Surrogate-model predictions

Compound & Space group & System & Method & Remark & Result \\
\hline
diamond-cubic Ge & Fd-3m & Te on Ge's site next to a vacancy of Ge & ML-HSE06 & shallow levels aren't counted & ε(-/2-) − E$_v$ 0.43 eV \\
bulk 2H-tungsten(IV) selenide & - & palladium hopping between interstitial positions, net charge 0 & ML-predicted r2SCAN & - & migration barrier 0.78 eV \\
h-boron nitride & P6$_3$/mmc, hexagonal & niobium-nickel pair (Nb$_{B}$–Ni$_{i}$) & ML-estimated HSE06 & shallow levels aren't counted & ε(-/2-) − E$_v$ 5.32 eV \\
ferroelectric orthorhombic hafnium dioxide & - & scandium-selenium pair (Sc$_{Hf}$–Se$_{O}$) & ML-estimated HSE06 & - & pairing energy for neutral pair from neutral constituents (energy released on pairing) 1.39 eV \\
aluminium nitride & - & boron-tin pair (B$_{Al}$–Sn$_{Al}$) & ML-estimated HSE06 & shallow levels aren't counted & ε(+/-) − E$_v$ 4.27 eV \\
α-quartz germanium oxide & - & diffusion of oxygen-site carbon via oxygen vacancies, net charge 0 & ML-predicted HSE06 & - & migration barrier 3.16 eV \\
Si3N4 & P63/m & Zn migration by the interstitial mechanism, β-phase, charge +2 & ML-estimated r2SCAN & - & migration barrier 0.04 eV \\
ZnS & F-43m & F migration by the vacancy mechanism, zinc-blende, on S's site, paired with a vacancy of S, charge +3 & ML-estimated r2SCAN & - & migration barrier 1.65 eV \\
HfSiO4 & I41/amd & Ni on Hf's site next to Si on Hf's site & estimated HSE06 & - & pairing energy for Ni$_{Hf}^{0}$ + Si$_{Hf}^{0}$ ⇌ (Ni$_{Hf}$–Si$_{Hf}$)$^{0}$ (energy released on pairing) 0.53 eV \\
low quartz (silicon dioxide) & - & iron-oxygen pair (Fe$_{Si}$–O$_{i}$) & ML-estimated HSE06 & shallow levels aren't counted & ε(2+/+) − E$_v$ 0.05 eV \\
cubic BAs & F-43m & Cu on B's site next to I on As's site & ML-estimated HSE06 & - & pairing energy for Cu$_{B}^{-}$ + I$_{As}^{2+}$ ⇌ (Cu$_{B}$–I$_{As}$)$^{+}$ (energy released on pairing) 1.65 eV \\
cubic yttrium(III) oxide & Ia$\bar{3}$, cubic & lanthanum-silicon pair (La$_{Y}$–Si$_{Y}$) & surrogate HSE06 & - & pairing energy for La$_{Y}^{0}$ + Si$_{Y}^{+}$ ⇌ (La$_{Y}$–Si$_{Y}$)$^{+}$ (energy released on pairing) 0.3 eV \\